At the ML-r2SCAN+rVV10 level, Mg(0001)/Al-terminated Ti2AlC(0001) (remark: this method failed a lab check) shows an ideal work of separation of 1.66 J m⁻².

According to ML-r2SCAN+rVV10, Ce(001) on Ta-ended Ta2N(0001) (ε-Fe2N structure) (remark: this method failed a lab check) has an ideal work of separation of 3.62 J m⁻².